At the ML-r2SCAN+rVV10 with HSE06 band edges level, the olivine-type Ca₂GeO₄(010)/tetragonal AlInP₂(001) [zincblende (100)] heterointerface shows a valence offset (film less substrate) of -2.86 eV.
According to ML-r2SCAN+rVV10 with HSE06 band edges, the monoclinic CaGa₄O₇(201̄)/tetragonal CuGaS₂(101) heterointerface has a valence offset (film less substrate) of -2.28 eV.
According to ML-r2SCAN+rVV10 with HSE06 band edges, I4/mmm SnF4(001) on Pnnm VSe2(101) has a valence offset (film less substrate) of -5.03 eV.
According to ML-r2SCAN+rVV10 with HSE06 band edges, the tetragonal BaTiO₃(100)/α-GaGeTe(0001) heterointerface, fit 2 has a valence offset (film less substrate) of -2.26 eV.